According to ML-HSE06+SOC, the Al0.1875Ga0.8125As0.875P0.125–AlP heterointerface, coherently strained to (110)-oriented Al0.25Ga0.75As (remark: this method failed a lab check) has a barrier height for electrons going from the first layer to the second layer of -0.37 eV.
At the ML-r²SCAN level, Y5InAl4 (P4/mmm, tetragonal) shows a predicted energy band gap of 0.00 eV.
According to ML-r2SCAN with HSE06's shift, amorphous Ge23As44Te17S16 (remark: a learned potential made the glass; this method failed a lab check) has a predicted Tauc gap energy ET of 0.77 eV.
At the ML-r²SCAN level, Mo3Ge2 (P63/mmc, hexagonal) shows a predicted energy band gap of 0.00 eV.
According to ML-r2SCAN+rVV10 with HSE06 band edges, a V_Ba center in BaAuTeF (P4/nmm, tetragonal) (remark: further charges may be stable) has a (-1/0) level relative to the valence band maximum of 0.03 eV.
According to ML-r2SCAN+rVV10 with HSE06 band edges, Fm-3m Ba2MgWO6(110) on I-42d CdGeAs2(100) has a barrier height for holes going from the film to the substrate of -3.23 eV.
At the ML-r2SCAN+rVV10 level, LiHoP4O12 (C2/c, monoclinic) (remark: without LO-TO splitting) shows an ω_max(Γ) of 1327 cm⁻¹.
At the ML-r2SCAN+rVV10 level, Y4TeSe3 (Pm-3m, cubic) shows a plasma frequency of 5.96 eV.
At the ML-r2SCAN+rVV10 level, Na2TlLaCl6 (R-3, rhombohedral) shows an electron effective mass m* of 10.1 mₑ.
According to ML-r2SCAN+rVV10, the (130) surface plane of MgGe2Se5 (P2221, orthorhombic) (from the bulk band edges) has a VBM depth below vacuum of 6.17 eV.
According to ML-r²SCAN, GdMnNi4 (F-43m, cubic) has a plasma frequency of 3.31 eV.
According to ML-r²SCAN, the (11-20) surface of KRaBP2O8 (R-3) has an E_surf of 0.44 J m-2.
According to ML-r²SCAN, amorphous Fe56B21Co19Na4 (remark: a learned potential made the glass; the modulus is about 15% above a fully relaxed glass's) has an elastic modulus of 156 GPa.
According to an ML model of the study of a defect (r2SCAN+rVV10, against HSE06's band edges), a Zn_As center in GeAs2Se4 (R-3m, rhombohedral) (remark: further charges may be stable) has a formation energy of the defect with the Fermi level at mid-gap, under growth conditions that favour it of -0.12 eV.
At the ML-r²SCAN level, Tb2BC (C2/m, monoclinic) shows an E_form of -0.50 eV per atom.
According to ML-r2SCAN+U, Ca4NiO5 (P2/m, monoclinic) has a predicted energy band gap of 3.45 eV.
According to ML-HSE06, amorphous Sr52Ge31Mg17 oxynitride with 20% N (remark: a learned potential made the glass) has a predicted bandgap with tail states of 3.35 eV.
According to an ML model of a dielectric-dependent hybrid+SOC, the La0.5Y0.5InO3–Ba0.5Pb0.5Sn0.25Ti0.75O3 heterointerface, coherently strained to (001)-oriented SrHf0.5Ti0.5O3 (remark: this method failed a lab check) has a barrier height for holes going from the first layer to the second layer of -0.43 eV.
According to ML-r2SCAN+U, Sr16CuNi3O20 (I-4, tetragonal) has an E_form of -2.60 eV per atom.
At the ML-r²SCAN level, a neutral V_Se center in IrMo2Se6 (P42/mnm, tetragonal) (Se-rich regime) shows an E_form of 2.48 eV.
According to ML-r²SCAN, amorphous Si74Pt21Al5 oxynitride with 46% N (remark: a learned potential made the glass) has an εs of 7.9.
According to ML-r²SCAN, amorphous 71La2O3-29Al2O3 (mol%) (remark: a learned potential made the glass) has an εs of 21.5.
At the ML-RPBE level, the (110) surface plane of CdTa2O6 (P42/mnm, tetragonal) shows a ΔE_OH* (RPBE) of 0.97 eV.
According to ML-r2SCANh, K4LiTa5O15 (Pmm2, orthorhombic) has a predicted energy band gap of 3.51 eV.